Machine-learning estimates, not calculations

estimated HSE06 run on InGaZnO4 (space group P2/m), complex of the Zr-on-Zn substitution and a single Be atom replacing In at nearest-neighbour separation, an ordered alloy (remark: shallow levels aren't counted) finished: E(+2/+1) − E_VBM = 0.2 eV
estimated r2SCAN run on ZnSe, +1 state of interstitially diffusing Sb, zinc-blende finished: migration barrier = 0.68 eV
ML-predicted HSE06 run on α-quartz SiO2, 1NN complex of Ag at a site normally held by Si with a single O interstitial finished: pair binding energy at total charge -1 = 2.29 eV
ML-estimated HSE06 run on diamond cubic Si (space group Fd-3m), nearest-neighbor pair of Pd in place of one Si atom and a Pd atom occupying a Si site (remark: shallow levels aren't counted) finished: transition level above valence band (+1/0) = 0.27 eV
surrogate HSE06 run on corundum (Al2O3), Cd-on-Al substitution immediately neighbouring an interstitial N atom finished: binding energy (positive if they attract) (Cd_Al(-1) + N_i(+2) → Cd_Al–N_i(+1)) = 1.27 eV
estimated HSE06 run on 4H-SiC, substitutional S on the C site directly beside Sc substituting for C finished: binding energy (positive if they attract) (S_C(+2) + Sc_C(+1) → S_C–Sc_C(+3)) = -0.26 eV
ML-estimated r2SCAN run on SnO2 (space group P42/mnm), I migration by the interstitial mechanism, rutile, charge +1 finished: long-range migration barrier = 0.67 eV
ML-estimated HSE06 run on A-La2O3, C in place of one La atom paired with a Mn_La substitution (remark: shallow levels aren't counted) finished: +3/+2 thermodynamic level (from VBM) = 0.82 eV
ML-predicted r2SCAN run on YF3 (space group Pnma), O_F–V_F pair carrying total charge -2, orthorhombic finished: kinetic barrier to long-range diffusion = 1.42 eV
ML-predicted HSE06 run on wurtzite ZnO, P_Zn-Y_Zn complex finished: E_B (neutral) = -0.12 eV
ML-estimated r2SCAN run on GeO2 (space group P42/mnm), Cr migration by the interstitial mechanism, rutile, charge +2 finished: energy barrier for diffusion (excluding formation) = 1.03 eV
estimated HSE06 run on In0.5Ga0.5As, with In and Ga in alternate (001) planes (the real alloy is mostly random), Ba_In-V_As complex finished: neutral-state association energy = 1.56 eV
ML-estimated HSE06 run on monoclinic ZrO2, Zr vacancy beside Y substituting for Zr (remark: shallow levels aren't counted) finished: -3/-5 transition level relative to the CBM (downward) = 2.92 eV
estimated r2SCAN run on zinc-blende InP, Ru_i^0 finished: migration barrier = 0.98 eV
surrogate HSE06 run on β-Si3N4, complex of B on the Si site and a missing Si atom finished: binding energy (positive if they attract) (Fermi level at mid-gap) = -0.53 eV
estimated HSE06 run on anatase TiO2, F occupying one O site and the Lu_Ti substitutional defect on neighbouring sites finished: complex binding energy with E_F at mid-gap = 0.12 eV